Machine-learning estimates, not calculations

4H-SiC (P63mc), Sc_Si substitution beside Be substituting for C / estimated HSE06 / fixed-charge binding energy for Be_C(+1) + Sc_Si(0) → Be_C–Sc_Si(+1) 1.8 eV